Approximate values from a learned model for materials that may not exist (not calculations):

ML-r2SCAN predicts that the (100) surface plane of Sr2TiWO6 (Fm-3m, #225) has a γ_surf of 1.36 J m⁻².
ML-HSE06 gives VPbO2 (C2/c, #15) a predicted band gap of 0.00 eV.
ML-r2SCAN predicts that the (101) surface of VPd2 (I41/amd) has a work function Φ of 4.38 eV.
ML-GW (G0W0 from r²SCAN) gives La2ZrO5 (C2/c) a predicted band gap of 5.64 eV.
ML-r²SCAN+rVV10 gives lanthanum(III) telluride (La2Te3) (P3m1, #156) a predicted band gap of 1.32 eV.
ML-r²SCAN with hybrid band edges predicts that Al0.6Si0.4O1.03N0.44 in contact with Si (remark: a learned potential made the glass; this method failed a lab check) has an electron tunneling barrier of 1.65 eV.
ML-HSE06 with spin–orbit coupling predicts that In0.6875Ga0.3125As/In0.6875Al0.3125As on ZnSe0.375Te0.625(001) (remark: this method failed a lab check) has a conduction band offset Ec(second layer) − Ec(first layer) of 0.38 eV.
an ML model of a learned potential predicts that a-Ta–Si–Y–O–N (21.1 at.% Ta, 7.4 at.% Si, 6.7 at.% Y, 38.9 at.% O and 25.9 at.% N) has a specific mass of 6.09 g cm⁻³.
ML-r²SCAN+rVV10 with HSE06 band edges predicts that a TaN(11-20) (P-62m) contact to PbBrF(001) (remark: this method failed a lab check) has an n-type Schottky barrier height of 1.58 eV.
an ML model of a dielectric-dependent hybrid with spin–orbit coupling predicts that a LaScO3/NaTaO3 heterostructure grown on PbTiO3(001) (remark: this method failed a lab check) has a conduction band offset Ec(second layer) − Ec(first layer) of -2.22 eV.
ML-r²SCAN+U gives CeMn2SnO6 (R3, #146) a modulus of rigidity of 53 GPa.
ML-HSE06 gives a-Mg–Ga–O–N (23.3 at.% Mg, 23.3 at.% Ga, 43.8 at.% O and 9.6 at.% N) (remark: a learned potential made the glass) a predicted band gap Eg including band-tail states of 3.41 eV.
ML-r²SCAN+rVV10 with HSE06 band edges predicts that a Tl self-interstitial in Tl2HfPo3 (P2_1/m, #11) (in the growth that favours it most) (remark: further charges may be stable) has a formation energy with the Fermi level at midgap of 1.28 eV.
ML-r²SCAN+rVV10 predicts that CrSbF4 (P2_1/c, #14) has an incompressibility of 27.0 GPa.
ML-r²SCAN, quasi-harmonic to first order predicts that Rb3Ba9Tl3Si38 (R3m, #160) has a direction-averaged linear expansion coefficient αL(300 K) computed with the r2SCAN functional of 11.1 ×10⁻⁶ K⁻¹.
ML-r2SCAN predicts that Ag2Cr4Ga (Cmmm, #65) has a plasma energy ħω_p of 2.87 eV.
ML-r²SCAN+rVV10 gives YSeF(0001) (R-3m) covered by β-W(111) (remark: this method failed a lab check) a work of separation of 1.21 J m⁻².
ML-r2SCAN gives K2RbBa3H3O6 (Cmcm, #63) a predicted band gap of 3.29 eV.
ML-r2SCAN predicts that the (110) surface of InGaSn2 (P4/mmm) has a meta-GGA (r2SCAN) adsorption energy for *S of -0.54 eV.
ML-r²SCAN+rVV10 predicts that a-SiN:H (40 at.% Si, 20 at.% N and 40 at.% H, 2.117 g/cm3) (remark: a learned potential made the glass) has a Young's modulus (Y) of 81 GPa.
ML-r2SCAN predicts that RbPu(AsO4)2 (P-3) has a hole eff. mass of 7.6 m_0.
ML-r2SCAN gives a neutral Er vacancy in Er2Ni12P7 (P-6, #174) (Er-rich) an E_form of 3.68 eV.
ML-r²SCAN with HSE06 band edges predicts that Zr on the Sr site in Sr4Zr3TiO12 (P-1, #2) (in the growth that favours it most) (remark: further charges may be stable) has a formation energy with the Fermi level at midgap of -2.27 eV.
ML-RPBE gives the (110) surface of Y4Ni3Si (Pmm2) a RPBE ΔE_ads(*O) of -2.31 eV.